ScSi2O6 (P3), C on O's site by ML-r2SCAN with HSE06 band edges (remark: further charges may be stable) → acceptor ionization energy (0/1-) 3.5 eV
MgTe (P63/mmc), Pd on Mg's site by ML-hybrid DFT (HSE06) (remark: further charges may be stable) → acceptor ionization energy (0/1-) 0.8 eV
Ca5 O6 Sr1 (C2/m), N substitutional on O by ML-hybrid DFT (HSE06) (remark: further charges may be stable) → acceptor ionization energy (0/1-) 2.5 eV
Y2Mo2O9 (P-1), interstitial H by ML-DD-RSH-CAM (remark: further charges may be stable) → acceptor ionization energy (0/1-) 5.0 eV
Cd1 F2 (Fm-3m), N substitutional on Cd by ML-DD-RSH-CAM (remark: further charges may be stable) → acceptor ionization energy (0/1-) 6.5 eV
Ga2TeS2 (Cc), N on S's site by ML-r2SCAN+rVV10 with HSE06 band edges (remark: further charges may be stable) → acceptor ionization energy (0/1-) 0.4 eV
In1 S3 Si1 (C2/m), S vacancy by ML-hybrid DFT (HSE06) (remark: further charges may be stable) → acceptor ionization energy (0/1-) 1.6 eV
Bi25GaO39 (P1), N on O's site by ML-hybrid DFT (HSE06) (remark: further charges may be stable) → acceptor ionization energy (0/1-) 0.9 eV
orthorhombic La2TiO5, Nb substitutional on Ti by ML-hybrid DFT (HSE06) (remark: further charges may be stable) → acceptor ionization energy (0/1-) 4.7 eV
Sc2VTe4 (C2/m), N on Te's site by ML-hybrid DFT (HSE06) (remark: further charges may be stable) → acceptor ionization energy (0/1-) 0.0 eV
Al2SiO5 (Pnnm), Mg on Al's site by ML-r2SCAN with HSE06 band edges (remark: further charges may be stable) → acceptor ionization energy (0/1-) 2.2 eV
Ag1 C1 Cu1 O3 (P-6), Cu vacancy by ML-r2SCAN with HSE06 band edges (remark: further charges may be stable) → acceptor ionization energy (0/1-) 0.6 eV
Ca1 O3 Si1 (P2_1/c), C substitutional on O by ML-r2SCAN with HSE06 band edges (remark: further charges may be stable) → acceptor ionization energy (0/1-) 3.9 eV
O4 Se1 Te1 (Cc), I substitutional on O by ML-hybrid DFT (HSE06) (remark: further charges may be stable) → acceptor ionization energy (0/1-) 2.6 eV
Cu2 In2 S3 Se1 (C2), S vacancy by ML-hybrid DFT (HSE06) (remark: further charges may be stable) → acceptor ionization energy (0/1-) 1.3 eV
F1 O1 Sc1 (R-3m), O antisite on the F site by ML-r2SCAN with HSE06 band edges (remark: further charges may be stable) → acceptor ionization energy (0/1-) 1.3 eV
Al2 Ca1 S4 (P4/nbm), Ir substitutional on Al by ML-r2SCAN+rVV10 with HSE06 band edges (remark: further charges may be stable) → acceptor ionization energy (0/1-) 2.6 eV
Ba1 Te2 (I4/mcm), Ag substitutional on Te by ML-r2SCAN+rVV10 with HSE06 band edges (remark: further charges may be stable) → acceptor ionization energy (0/1-) 0.4 eV
Hf1 Se2 (P-3m1), Nb substitutional on Hf by ML-hybrid DFT (HSE06) (remark: further charges may be stable) → acceptor ionization energy (0/1-) 0.9 eV
Ca1 Ge1 Li2 O4 (I-42m), Ti substitutional on Ge by ML-r2SCAN with HSE06 band edges (remark: further charges may be stable) → acceptor ionization energy (0/1-) 5.7 eV
ordered In0.75Al0.25P (P-43m), Mg substitutional on Al by ML-hybrid DFT (HSE06) (remark: further charges may be stable) → acceptor ionization energy (0/1-) 0.1 eV
Cl2 In1 O6 P1 Tl2 (P2/m), O interstitial by ML-DD-RSH-CAM (remark: further charges may be stable) → acceptor ionization energy (0/1-) 2.7 eV
NaZn2GaTe4 (I-4), N on Te's site by ML-r2SCAN+rVV10 with HSE06 band edges (remark: further charges may be stable) → acceptor ionization energy (0/1-) 0.1 eV
Ge1 O2 (I-42d), P substitutional on O by ML-hybrid DFT (HSE06) (remark: further charges may be stable) → acceptor ionization energy (0/1-) 4.3 eV
O10 Si3 Sr1 Y2 (P-1), vanadium substitutional on Y by ML-hybrid DFT (HSE06) (remark: further charges may be stable) → acceptor ionization energy (0/1-) 4.3 eV
Zr2O2SeS (C2/m), Zr vacancy by ML-r2SCAN with HSE06 band edges (remark: further charges may be stable) → acceptor ionization energy (0/1-) 0.8 eV
ordered W0.5Mo0.5S2 (Cmm2), Nb substitutional on W by ML-r2SCAN+rVV10 with HSE06 band edges (remark: further charges may be stable) → acceptor ionization energy (0/1-) 0.1 eV
SrMg(TeO3)2 (P21/c), Al on Sr's site by ML-DD-RSH-CAM (remark: further charges may be stable) → acceptor ionization energy (0/1-) 4.3 eV
In1 Li1 S2 (R-3m), Li interstitial by ML-hybrid DFT (HSE06) (remark: further charges may be stable) → acceptor ionization energy (0/1-) 2.6 eV
Au1 Ba1 F1 S1 (Cmme), O substitutional on F by ML-r2SCAN with HSE06 band edges (remark: further charges may be stable) → acceptor ionization energy (0/1-) 0.0 eV
Cl5 K2 Mo1 O1 (Pnma), Cd substitutional on K by ML-DD-RSH-CAM (remark: further charges may be stable) → acceptor ionization energy (0/1-) 4.0 eV
Bi1 Br1 O2 Sr1 (Cmcm), Cr substitutional on Bi by ML-r2SCAN with HSE06 band edges (remark: further charges may be stable) → acceptor ionization energy (0/1-) 3.0 eV